Machine-learning estimates, not calculations

We ran ML-predicted DFT-HSE06 on Co migration by the interstitial mechanism in ZrO2 (P21/c) (monoclinic, charge +1) and found that its migration barrier is 2.62 eV. When interstitial iron complexed with a substitutional tin dopant in diamond cubic Si is calculated with ML-predicted DFT-HSE06, the binding energy of the complex for Sn_{Si}^0 + Fe_{i}^1+ ⇌ (Sn_{Si}–Fe_{i})^1+ (positive means attraction) is 0.04 eV. When Zn on Ge's site next to a vacancy of Ge in diamond-cubic Ge (Fd-3m) is calculated with surrogate DFT-HSE06, the binding energy of the complex for Zn_{Ge}^2- + V_{Ge}^1- ⇌ (Zn_{Ge}–V_{Ge})^3- (positive means attraction) is 0.52 eV. We ran ML-predicted DFT-HSE06 on interstitial hydrogen complexed with a nitrogen-for-silicon substitution in 4H-SiC and found that its binding energy of the complex for N_{Si}^1+ + H_{i}^1- ⇌ (N_{Si}–H_{i})^0 (positive means attraction) is 2.37 eV. When an yttrium-for-aluminum substitution complexed with a hafnium-for-aluminum substitution in α-Al2O3 (R-3c, no. 167) is calculated with ML-DFT-HSE06 (remark: shallow levels aren't counted), the E(2+/1+) - E_VBM is 0.12 eV. We ran ML-DFT-HSE06 on interstitial copper complexed with a strontium-for-beryllium substitution in wurtzite BeO (P6_3mc, no. 186) and found that its binding energy of the complex for Fermi energy at the conduction band edge (positive means attraction) is 0.55 eV. We ran ML-predicted DFT-HSE06 on interstitial nitrogen complexed with an yttrium-for-tin substitution in rutile SnO2 and found that its binding energy of the complex for Y_{Sn}^1- + N_{i}^0 ⇌ (Y_{Sn}–N_{i})^1- (positive means attraction) is 0.46 eV. We ran surrogate DFT-HSE06 on interstitial carbon complexed with a nitrogen-for-oxygen substitution in hexagonal La2O3 and found that its binding energy of the complex for N_{O}^4+ + C_{i}^4+ ⇌ (N_{O}–C_{i})^8+ (positive means attraction) is -1.7 eV. When interstitial sodium complexed with interstitial fluorine in rock-salt MgO is calculated with ML-DFT-HSE06, the binding energy of the complex for Fermi energy at the conduction band edge (positive means attraction) is 0.72 eV. When an yttrium-for-indium substitution complexed with a hafnium-for-zinc substitution in indium gallium zinc oxide InGaZnO4 (P2/m, no. 10) (chemically ordered alloy) is calculated with ML-predicted DFT-HSE06, the binding energy of the complex for neutral pair from neutral constituents (positive means attraction) is 0.13 eV. When a gallium-for-silicon substitution complexed with a calcium-for-silicon substitution in beta-Si3N4 (P6_3/m, no. 176) is calculated with estimated DFT-HSE06 (remark: shallow levels aren't counted), the E(2-/3-) - E_VBM is 2.72 eV. When a germanium-site vacancy complexed with a sodium-for-germanium substitution in rutile GeO2 is calculated with surrogate DFT-HSE06 (remark: shallow levels aren't counted), the acceptor ionization energy (0/1-) is 0.99 eV. When interstitial lithium complexed with an iron-for-silicon substitution in quartz (SiO2) (P3_221, no. 154) is calculated with estimated DFT-HSE06, the binding energy of the complex for Fermi energy at the conduction band edge (positive means attraction) is 0.13 eV. We ran estimated DFT-HSE06 on a tungsten-for-zinc substitution complexed with a sodium-for-zinc substitution in zinc-blende ZnSe (F-43m, no. 216) and found that its binding energy of the complex for Na_{Zn}^1- + W_{Zn}^1+ ⇌ (Na_{Zn}–W_{Zn})^0 (positive means attraction) is 0.46 eV. We ran ML-DFT-HSE06 on interstitial lithium complexed with a beryllium-for-calcium substitution in cubic CaF2 (remark: shallow levels aren't counted) and found that its E(2+/1+) - E_VBM is 0.85 eV. When Nb on Ga's site next to interstitial Na in wurtzite GaN (P63mc) is calculated with ML-DFT-HSE06, the binding energy of the complex for Nb_{Ga}^2+ + Na_{i}^1+ ⇌ (Nb_{Ga}–Na_{i})^3+ (positive means attraction) is -0.79 eV.